Surrogate-model predictions

At the ML-predicted r2SCAN+rVV10 level, a Nb4AlC3(0001)/niobium disilicide (0001) junction shows a W_sep of 4.68 J/m2.

According to ML-predicted r2SCAN+rVV10, Fd-3m Fe3O4(111) on P-3m1 Cs2PtC2(10-10) (remark: this method failed a lab check: work of separation) has a W_sep of 0.93 J/m2.

According to ML-predicted r2SCAN+rVV10, a Ti9Se2(100)/niobium(110) junction has a W_sep of 3.93 J/m2.

According to ML-predicted r2SCAN+rVV10, a molybdenum digermanide (100)/holmium monotelluride (100) junction has a W_sep of 1.59 J/m2.